| crystal | space group | system | functional | remark | result |
|---|---|---|---|---|---|
| IrCu2P2 | P-3m1 | - | ML-r2SCAN | - | ρ(300 K) 27.5 μΩ cm |
| (10-12)-oriented TaRu surface | P6_3/mmc | - | ML-r2SCAN | - | surface energy γ 2.45 J m⁻² |
| a-Hf0.9Sr0.1O1.9/GaN interface | - | - | ML-r²SCAN with hybrid band edges | a learned potential made the glass; this method failed a lab check | electron injection barrier 1.97 eV |
| silicon nitride (Si3N4) | P6_3/m | (21-30) face, from the bulk band edges | ML-HSE06 | - | VBM depth below vacuum 6.63 eV |
| HfTi3MoC5 | R-3m | - | ML-r2SCAN | - | plasma energy ħω_p 3.46 eV |
| Ba3Ir4Si4 | I-43m | - | ML-r2SCAN | - | ρ(300 K) 97 μΩ cm |
| AlAsSe | Pnma | - | ML-r2SCAN | - | estimated VBM–CBM gap 1.46 eV |
| ML WSe2 in contact with NiSi2 (110) | - | - | ML-r²SCAN+rVV10 | - | unrelaxed W_sep 0.37 J m⁻² |
| WNi4/AlGaAs2 (001) Schottky junction | - | - | ML-r²SCAN with HSE06 band edges | this method failed a lab check | n-type Schottky barrier height 1.01 eV |
| PdSi/α-Ga2O3 (11-20) Schottky junction | - | - | ML-r2SCAN | - | interfacial energy -0.93 J m⁻² |
| melt-quenched amorphous aluminum silicon oxynitride (Al0.53Si0.47O0.998N0.491) | - | - | ML-r2SCAN | a learned potential made the glass | E_form -2.33 eV atom⁻¹ |
| Cu13O7 | P-1 | at 300 K | ML-r²SCAN+U | - | phonon thermal conductivity of the isotopically pure crystal 1.29 W/(m·K) |
| (110)-oriented Hf3Ag7Ga2 surface | P4/mmm | - | ML-r2SCAN | - | electron work function 4.40 eV |
| hexagonal Ta2AlC (0001)/rhombohedral CaPdF6 (01-12) | - | - | ML-r²SCAN+rVV10 with HSE06 band edges | this method failed a lab check | n-type Schottky barrier height 1.13 eV |
| melt-quenched amorphous S0.45Sb0.34Te0.16Se0.05 | - | - | ML-r²SCAN+D3 | a learned potential made the glass | E_form -0.13 eV atom⁻¹ |
| ScSeF | Pnma | - | ML-r²SCAN+rVV10 | - | E_f -2.96 eV atom⁻¹ |